Values estimated by a neural network for possibly hypothetical materials (not first-principles results)

We ran ML-HSE06 with spin–orbit coupling on the AlAs₁₋ₓPₓ (x = 0.25)/AlₓGa₁₋ₓP (x = 0.8125) heterojunction on GaAs(001) (remark: this method failed a lab check) and found that its conduction band discontinuity ΔE_c (positive if higher in Al₀.₈₁₂₅Ga₀.₁₈₇₅P) is -0.23 eV.
We ran ML-HSE06 with spin–orbit coupling on the ZnS₁₋ₓTeₓ (x = 0.125)/ZnSe heterojunction on Zn₀.₆₈₇₅Cd₀.₃₁₂₅S(001) (remark: this method failed a lab check) and found that its conduction band discontinuity ΔE_c (positive if higher in ZnSe) is -0.09 eV.